Surrogate-model predictions

| Compound | Method | Remark | Work of separation W$_{sep}$ [J/m^2] |
|---|---|---|---|
| niobium triselenide (001) on potassium tetrachloroplatinate (001) | surrogate r²SCAN+rVV10 | this method failed a lab check: work of separation | 0.2 |